Estimated by a model fitted to DFT

* Al3Sc(111) in contact with PtCoO2(11−20) (delafossite structure): surrogate r²SCAN+rVV10 (remark: this method has passed no lab check, and failed one on pairs that react) work of separation 3.5 J/m^2
* film of cubic SrTiO3(100) on PbFCl-type CaHBr(001): surrogate r²SCAN+rVV10 work of separation 0.4 J/m^2
* film of fcc Cu(100) on cubic C(110): surrogate r²SCAN+rVV10 (remark: this method failed a lab check: work of separation) work of separation 3.4 J/m^2
* film of cubic ScSb(100) on tetragonal ZrS(001): surrogate r²SCAN+rVV10 work of separation 0.5 J/m^2
* film of orthorhombic NaAlF4(010) on orthorhombic LiB3O5(100): surrogate r²SCAN+rVV10 work of separation 0.5 J/m^2
* I-42d AgAlTe2(110) on Fm-3m CoO(100): surrogate r²SCAN+rVV10 work of separation 0.7 J/m^2
* film of CsCl-type NdZn(100) on cubic Ge(100): surrogate r²SCAN+rVV10 (remark: this method failed a lab check: work of separation) work of separation 2.6 J/m^2
* F-43m BeSe(100) on F-43m SiC(110): surrogate r²SCAN+rVV10 work of separation 1.3 J/m^2
* Zn(0001) in contact with Si-terminated La2SiO5(010) (X1 oxyorthosilicate structure): surrogate r²SCAN+rVV10 (remark: this method failed a lab check: a work of adhesion's change between two substrates) work of separation 0.5 J/m^2
* film of rhombohedral BiAlO3(11-20) on rhombohedral Sr3P2O8(01-12): surrogate r²SCAN+rVV10 work of separation 1.7 J/m^2
* I4/mcm Hf2Si(211) on Cmcm ZrSi2(021): surrogate r²SCAN+rVV10 work of separation 3.2 J/m^2
* C2/m TaSb2(20-1) on P4/mmm TiAl(101): surrogate r²SCAN+rVV10 work of separation 2.3 J/m^2
* Pm-3m SrHg(100) on R-3m YOF(0001): surrogate r²SCAN+rVV10 (remark: this method failed a lab check: work of separation) work of separation 0.6 J/m^2
* Pnma TiB(001) on Pm-3n Cr3Si(100): surrogate r²SCAN+rVV10 work of separation 4.9 J/m^2
* Fm-3m Pt(100) on P63mc PbI2(0001) [4H polytype]: surrogate r²SCAN+rVV10 (remark: this method failed a lab check: work of separation) work of separation 0.9 J/m^2
* film of cubic ScSb(100) on cubic ZrN(100): surrogate r²SCAN+rVV10 work of separation 1.3 J/m^2